Estimates, from a fitted model

Columns: ML-estimated dielectric constant; ML-estimated melting temperature [K]
Zr₀.₆Ti₀.₄O₂, 43 2269
Co₂HoO₅, 14 1764
Fe₄NdO₈, 19 1762
Ca₀.₆La₀.₄NiO₃, 20 1687
AlGeO₆Ta, 17 1746
Ga₂GeO₅, 9 1732
Ca₀.₄₃Cd₀.₅₇CO₃, 9 1360
tetragonal ILaS (P4/nmm), 13 1549
F₇SrTa, 7.7 910
CoEuO₃ perovskite, 20 1855
monoclinic B₃EuO₁₀Sr₄ (Cm), 11 1723
B₁₀K₂Li₂Se₁₇, 7.6 793
Ga₀.₀₅Al₀.₉₅As, 10 1790
Al₃Ca₄LaO₁₀, 14 1953
O₁₂Pr₆Te, 18 2292
DyC0.15Ti0.85TaO6, 29 1915
Al1.7Ag3.3TeO6, 11 1251
B₆Ba₄O₁₃, 7.8 1395
Sb₁.₆Ir₀.₄O₃, 16 1077
AgAuBa₄Se₆, 14 1426
NdSnTaO6, 22 2140
CrO₄Se, 8.0 1241
C₃Ge₂MgO₁₀Sr₂, 7.9 1237
Y2Hf3O9, 25 2698